The following values are all machine-learning estimates of the named functional's results, rather than calculations or measurements. Some random noise has been added.

In this work, the pairing energy (isolated neutral defects minus neutral pair, positive if bound) for SiGe in which a vacant Ge site has captured Ru at an interstitial site at the ML-estimated HSE06 level is 3.17 eV.
The predicted neutral-pair binding energy for the Zr monovacancy next to Cd substituting for Zr in monoclinic ZrO2, using ML-estimated HSE06, is 0.97 eV.
Note that the ML-estimated HSE06 pair binding strength (energy by which the neutral pair lies below its separate neutral constituents) for a complex of Nb on the Ti sublattice and Co on the Ti sublattice at nearest-neighbour separation in rutile TiO2 is 2.9 eV.
Going by ML-estimated r2SCAN, the interfacial segregation energy for interstitial vanadium at an interface site in the Rh2Sb (relaxed from COD 7222905)/Si(110) stack (remark: an idealized interface) should be -2.4 eV.
The dopant segregation energy (best interface site relative to the semiconductor interior, negative if the interface is preferred) that ML-estimated r2SCAN assigns to one Cr atom in an interstitial position sitting between the ScRh3 film and the Si(001) surface (remark: an idealized interface) is about -0.9 eV.
For the nearest-neighbour pair of a single S interstitial and B at a site normally held by Ge in SiGe (F-43m), ML-estimated HSE06 gives the binding energy (cost of moving the two defects far apart, all species neutral) as 0.9 eV.
